Compound; Symmetry; Case; Theory; Remark; Result
AgPd2O4; Fd-3m, cubic; (211)-oriented surface; ML-RPBE; -; RPBE ΔE_ads(*H) -1.2 eV
a-B–Si–P–O (16.3 at.% B, 15.2 at.% Si, 3.9 at.% P and 64.6 at.% O); -; -; ML-DFT (r2SCAN); a learned potential made the glass; low-frequency dielectric constant 3.7
Rb4As2S5; Cc; (11-2) surface; ML-DFT (r2SCAN); -; surface energy σ 0.2 J/m²
CoAgBr3F; Pna2_1, orthorhombic; -; ML-r²SCAN+U; -; effective mass of holes 2.3 mₑ
Pd; Im-3m; dilute W solute; ML-DFT (r2SCAN); -; solution energy referenced to the solute's elemental chemical potential -0.6 eV
ThOsAlH2; Pc, monoclinic; -; ML-DFT (r2SCAN); -; shear modulus 47 GPa
SnTeSe; P2_1/m, monoclinic; -; ML-DFT (r2SCAN); -; bulk modulus 21 GPa
C6H22N4OS3Sn; P-1, triclinic; vacant C site, growth conditions most conducive to defect formation; ML-r²SCAN with HSE06 band edges; further charges may be stable; defect formation energy at mid-gap 0.9 eV